Estimates, from a fitted model

Columns: ML-estimated band gap [eV]; ML-estimated thermal conductivity [W/(m K)]; ML-estimated highest optical mode frequency [cm⁻¹]
SrAs2P2S11, 2.5, 1.12, 558
Ga3Te5Ag, 1.2, 1.42, 215
YBS3, 2.9, 2.37, 863
Al0.02Cd0.98O (space group Fm-3m), 2.6, 6.6, 322
Ag5SmBa2S6, 1.9, 0.472, 308
SeCoSn, 0.27, 3.40, 281
Cd0.75In2.1Ag0.14Li0.06Te4, 1.0, 0.97, 231
CsH0.8F0.2, 4.3, 1.00, 608
GaSiAgTe4, 1.5, 1.10, 351
SmNaS3, 2.3, 1.14, 386
Pb0.9Ag0.1Se, 0.39, 0.57, 119
Sn0.79Co0.21O2, 2.9, 13.0, 784
CsHoZnTe2.88Se0.12 (space group Cmcm), 1.7, 0.76, 192
CaNaP (space group P-62m), 1.9, 3.30, 268
MoCu3Zr2O9, 1.9, 1.88, 846
Sr3MgPbO6 (space group C2/c), 2.8, 1.66, 598
Al0.45Ga0.55As, 2.0, 14.8, 373
Lu0.51Nd0.49VO4, 3.6, 6.3, 903
Al0.87Y0.13N (space group P63mc), 4.9, 5.7, 846
ScTlP2Se7, 1.6, 0.88, 492
Ga1.98Cr0.02Se2O7, 4.4, 2.83, 899
FeSr2SClO5, 2.5, 1.96, 1073
CsRbP2Te8, 1.4, 0.56, 378
Mg0.51Mn0.49GeN2 (space group Pna21), 2.8, 12.7, 809